Estimated by a model fitted to DFT

compound & functional & remark & ideal work of separation (W_sep) [J m⁻²] \\
\hline
hexagonal SrPd5(0001) deposited on hexagonal nickel nitride (0001) & ML-r2SCAN+rVV10 & - & 3.89 \\
Fdd2 Au2O3(110) on Fm-3m NaCl(110) & ML-r2SCAN+rVV10 & - & 1.28 \\
tetragonal lead titanate (210) deposited on orthorhombic strontium zirconate (001) & ML-r2SCAN+rVV10 & - & 1.75 \\
I4/mcm Ta2Si(112) on Cmc21 MoP2(111) & ML-r2SCAN+rVV10 & - & 3.52 \\
fcc aluminum(100) deposited on perovskite praseodymium scandate (100) & ML-r2SCAN+rVV10 & this method failed a lab check: work of separation & 1.39 \\
tetragonal tantalum phosphide (001) deposited on monoclinic hafnium tritelluride (001) & ML-r2SCAN+rVV10 & - & 2.83 \\
hexagonal pentatitanium trisilicide (10-10) deposited on cubic indium oxide (110) & ML-r2SCAN+rVV10 & this method failed a lab check: work of separation & 4.19 \\
orthorhombic Pd7Se4(110) deposited on orthorhombic Ru5Si3(010) & ML-r2SCAN+rVV10 & - & 3.15 \\